CdP2(100) (Pna21) with a BP(110) (F-43m) overlayer by ML-r2SCAN+rVV10 with HSE06 band edges → valence-band edge of BP above that of CdP2 0.18 eV
Rb2US4Br2 (space group P-1) by ML-r2SCAN+U → hole effective mass m_h* 8.1 m0
K3UGe2Ir6 (space group P-4m2) by ML-DFT (r2SCAN) → ΔH_f -0.19 eV/atom
BaIn2Ga (space group Amm2), Ba diffusing interstitially, path: the easiest by ML-r2SCAN on a learned potential's paths → activation energy for migration 0.38 eV
CuPd(110) coating on KCl(001) by ML-r2SCAN+rVV10 with HSE06 band edges → n-SBH 2.90 eV
CaSb2F8 (space group P31m) by ML-hybrid DFT (HSE06) → estimated electronic band gap 5.99 eV
crystalline AlMo on amorphous HfSiO4 by ML-DFT (r2SCAN) (remark: a learned potential made the glass; this method failed a lab check) → effective work function 4.09 eV
Al0.6875In0.3125N–Ga0.8125In0.1875N heterointerface, (10−10) orientation, at the in-plane lattice constant of Al0.5625Ga0.4375N by ML-HSE06 + SOC (remark: this method failed a lab check) → valence-band edge of In0.3125Al0.6875N above that of In0.1875Ga0.8125N -0.27 eV
CuHg2Se3 (space group Cc), neutral V_Se center, selenium-rich environment by ML-r2SCAN+rVV10 → formation enthalpy 0.89 eV
Li4MnSbO6 (space group P-1), T = 300 K by ML-r2SCAN+U → κ_lat without phonon-isotope scattering 5.2 W/(m K)
Y3N (space group Pm-3m) by ML-DFT (r2SCAN) → resistivity ρ at 300 K 65 μΩ·cm
RuPdGa2 (space group R3m) by ML-DFT (r2SCAN) → bulk modulus K 183 GPa
Ra6SeS5 (space group C2/m) by ML-r2SCAN+rVV10 → ΔH_f -2.31 eV/atom
La4YN5(121) slab (space group I4/m), from the bulk band edges by ML-DFT (r2SCAN) → ionization potential (IP) 2.81 eV
HfO2 covered by crystalline Pd3HfC4 by ML-DFT (r2SCAN) (remark: a learned potential made the glass; this method failed a lab check) → effective work function 4.23 eV
SrCaMg4 (space group P2/m) by ML-DFT (r2SCAN) → bulk modulus K 27.1 GPa
Fr7Ca7ZnH14F9 (space group P4/mmm) by ML-hybrid DFT (HSE06) → estimated electronic band gap 3.80 eV
Rh2Sn/6H-SiC(0001) stack by ML-DFT (r2SCAN) → interfacial energy γ 0.75 J m-2
Y2MgSiO6 (space group P21/c) by ML-DFT (r2SCAN) → effective mass of electrons 1.79 m0
BaS3(001) (P-421m) with a SnTe(100) (Fm-3m) overlayer by ML-r2SCAN+rVV10 with HSE06 band edges → valence-band edge of SnTe above that of BaS3 2.27 eV
PdIrVN4 (space group Imma) by ML-DFT (r2SCAN) → estimated electronic band gap 0.00 eV
Ti4AuC2S (space group P-6m2) by ML-DFT (r2SCAN) → intraband plasma frequency 3.02 eV
WZrSe4 (space group Amm2), V_W center by ML-hybrid DFT (HSE06) (remark: further charges may be stable) → transition level ε(0/-) measured from the VBM 0.42 eV
LaAl0.5Sc0.5O3/NaTa0.5Nb0.5O3 on SrTiO3(001) by an ML model of a dielectric-dependent hybrid + SOC (remark: this method failed a lab check) → valence-band edge of LaAl0.5Sc0.5O3 above that of NaTa0.5Nb0.5O3 0.04 eV
P42/mnm ZnSb2O6(100) on Fm-3m CaSe(100) by ML-r2SCAN+rVV10 with HSE06 band edges → valence-band edge of ZnSb2O6 above that of CaSe -2.49 eV
LiPd6Al(111) slab (space group Fm-3m) by ML-DFT (r2SCAN) → specific surface energy 1.34 J m-2
Mg8Al3GaBr4N8 (space group P-1) by ML-DFT (r2SCAN) → total (electronic + ionic) dielectric constant 11.6
Cd3Sn5Sb6Pd8Au6 (space group P4/mmm) by ML-DFT (r2SCAN) → intraband plasma frequency 4.88 eV
Mn2As2O7 (space group C2/c) by ML-DFT (r2SCAN) → bulk modulus K 98 GPa
CuIn2Al2F15 (space group R-3c) by ML-r2SCAN+rVV10 → estimated electronic band gap 2.20 eV
Ca3Pt2Sn2 (space group Pbcm), neutral V_Ca center, calcium-rich environment by ML-DFT (r2SCAN) → formation enthalpy 2.39 eV
bilayer BiSiTe3 by ML-r2SCAN+rVV10 (remark: this method failed a lab check) → separation energy per unit area 0.272 J m-2